A fitted model's guesses for known or invented materials (not first-principles results)

According to ML-r²SCAN, quasi-harmonic to first order, UInCuS3 (Cmcm) has a r²SCAN orientation-averaged coefficient of linear thermal expansion at 300 K of 18.9 ppm/°C.
According to ML-r²SCAN+rVV10, quasi-harmonic to first order, TiInAg3Se4 (P-43m) has a r²SCAN orientation-averaged coefficient of linear thermal expansion at 300 K of 9.1 ppm/°C.
At the ML-r²SCAN, quasi-harmonic to first order level, ScSbO4 (I41md) shows a r²SCAN orientation-averaged coefficient of linear thermal expansion at 300 K of 3.7 ppm/°C.
At the ML-r²SCAN, quasi-harmonic to first order level, LaCu3S3 (Fm-3) shows a r²SCAN orientation-averaged coefficient of linear thermal expansion at 300 K of 16.5 ppm/°C.
According to ML-r²SCAN, quasi-harmonic to first order, Sm3O3N (P63/m) has a r²SCAN orientation-averaged coefficient of linear thermal expansion at 300 K of 7.4 ppm/°C.
At the ML-r²SCAN, quasi-harmonic to first order level, Al2Cr (P6222) shows a r²SCAN orientation-averaged coefficient of linear thermal expansion at 300 K of 13.7 ppm/°C.
According to ML-r²SCAN+rVV10, quasi-harmonic to first order, LaAgTe2 (Pmmm) has a r²SCAN orientation-averaged coefficient of linear thermal expansion at 300 K of 16.3 ppm/°C.
At the ML-r²SCAN level, MgCr (Pm-3m) shows a mean linear CTE at 300 K of 17.9 ppm/°C.